Machine-learning estimates, not calculations

surrogate r²SCAN+rVV10 predicts that Ti5Se4(100) [I4/m] on top of BaGeF6(01-12) [R-3m] (remark: this method failed a lab check: work of separation) has an ideal work of separation (W_sep) of 0.6 J/m2. surrogate r²SCAN+rVV10 predicts that MnAs(10-10) [P6_3/mmc] on top of PdTe(0001) [P6_3/mmc] has an ideal work of separation (W_sep) of 1.5 J/m2. surrogate r²SCAN+rVV10 gives Cd(0001) on Sn-ended CaSnO3(010) (orthorhombic perovskite structure) (remark: this method failed a lab check: a work of adhesion's change between two substrates) a separation work of 1 J/m2. surrogate r²SCAN+rVV10 predicts that NiB(010) [Cmcm] on top of MoN(10-11) [P6_3mc] has an ideal work of separation (W_sep) of 2.8 J/m2. surrogate r²SCAN+rVV10 gives HfC(100) [Fm-3m] on top of PtSn2(111) [Fm-3m] an ideal work of separation (W_sep) of 1.1 J/m2. surrogate r²SCAN+rVV10 gives HfN(100) [Fm-3m] on top of Ba2ZnSb2(010) [Ibam] (remark: this method failed a lab check: work of separation) an ideal work of separation (W_sep) of 0.9 J/m2. surrogate r²SCAN+rVV10 predicts that Pm-3m VRh3(111) on Pmmn Cu3Al(100) has an ideal work of separation (W_sep) of 4.5 J/m2. surrogate r²SCAN+rVV10 predicts that TaB2(10-11) [P6/mmm] on top of Sb2Te3(0001) [R-3m] (remark: this method failed a lab check: work of separation) has an ideal work of separation (W_sep) of 0.7 J/m2. surrogate r²SCAN+rVV10 gives R-3m MoB2(10-11) on Pnma Ni2Ge(100) an ideal work of separation (W_sep) of 3.9 J/m2. surrogate r²SCAN+rVV10 gives AgLaOS(001) [P4/nmm] on top of BaBr2(001) [Pnma] an ideal work of separation (W_sep) of 0.8 J/m2. surrogate r²SCAN+rVV10 predicts that Li(111) [Im-3m] on top of VH2(111) [Fm-3m] has an ideal work of separation (W_sep) of 1.5 J/m2. surrogate r²SCAN+rVV10 gives Ca3AsN(100) [Pnma] on top of SrTiO3(110) [Pm-3m] an ideal work of separation (W_sep) of 0.8 J/m2. surrogate r²SCAN+rVV10 predicts that Ti3AlC2(0001) [P6_3/mmc] on top of IrGe4(10-10) [P3_121] has an ideal work of separation (W_sep) of 3.9 J/m2. surrogate r²SCAN+rVV10 gives LuIr2(100) [Fd-3m] on top of Ti5Si3(10-10) [P6_3/mcm] an ideal work of separation (W_sep) of 4.5 J/m2. surrogate r²SCAN+rVV10 gives TaVO5(100) [Pnma] on top of TiO2(101) [P4_2/mnm] an ideal work of separation (W_sep) of 0.5 J/m2. surrogate r²SCAN+rVV10 gives Hf(0001) on Ti-ended Ti5Si3(0001) (Mn5Si3 structure) (remark: this method has passed no lab check, and failed one on pairs that react) a separation work of 3.3 J/m2. surrogate r²SCAN+rVV10 predicts that VB(010) [Cmcm] on top of IrO2(100) [P4_2/mnm] has an ideal work of separation (W_sep) of 5.4 J/m2. surrogate r²SCAN+rVV10 predicts that Ti(10-11) [P6_3/mmc] on top of PrPt2(100) [Fd-3m] has an ideal work of separation (W_sep) of 4.2 J/m2. surrogate r²SCAN+rVV10 predicts that Ti3O(10-11) [P-31c] on top of Al(110) [Fm-3m] has an ideal work of separation (W_sep) of 3.8 J/m2. surrogate r²SCAN+rVV10 gives Pt(100) [Fm-3m] on top of CuAl2(211) [I4/mcm] an ideal work of separation (W_sep) of 5.1 J/m2. surrogate r²SCAN+rVV10 gives Li2CeP2(10-11) [P-3m1] on top of La2O2S(01-11) [P-3m1] an ideal work of separation (W_sep) of 1.3 J/m2. surrogate r²SCAN+rVV10 gives ZrMo2(100) [Fd-3m] on top of Zn(0001) [P6_3/mmc] an ideal work of separation (W_sep) of 3.2 J/m2. surrogate r²SCAN+rVV10 predicts that BaPd(111) [Cmcm] on top of CoSi2(111) [Fm-3m] has an ideal work of separation (W_sep) of 1.9 J/m2. surrogate r²SCAN+rVV10 gives Ni2Ge(001) [Pnma] on top of Ca2Ge(001) [Pnma] (remark: this method failed a lab check: work of separation) an ideal work of separation (W_sep) of 2.4 J/m2. surrogate r²SCAN+rVV10 gives Sc3InN(111) [Pm-3m] on top of NbIr(101) [P4/mmm] an ideal work of separation (W_sep) of 3.6 J/m2. surrogate r²SCAN+rVV10 predicts that Cmcm NbB(010) on P6/mmm SrPd5(10-10) has an ideal work of separation (W_sep) of 4.8 J/m2. surrogate r²SCAN+rVV10 predicts that the Ir(001)/NiSi(011) interface (remark: this method has passed no lab check, and failed one on pairs that react) has a separation work of 4.8 J/m2. surrogate r²SCAN+rVV10 gives Pd2Ge(10-10) [P-62m] on top of PtSn(10-11) [P6_3/mmc] an ideal work of separation (W_sep) of 2.8 J/m2. surrogate r²SCAN+rVV10 predicts that Fm-3m VH2(111) on I4/mmm Pa(101) has an ideal work of separation (W_sep) of 2.7 J/m2. surrogate r²SCAN+rVV10 predicts that VB2(10-11) [P6/mmm] on top of MoP(0001) [P-6m2] has an ideal work of separation (W_sep) of 5.3 J/m2. surrogate r²SCAN+rVV10 gives Fm-3m SrTe(100) on P4/mmm K2PdCl4(001) an ideal work of separation (W_sep) of 0.2 J/m2. surrogate r²SCAN+rVV10 predicts that LaCrO3(110) [Pnma] on top of Ta2O5(100) [C2/c] has an ideal work of separation (W_sep) of 1.9 J/m2.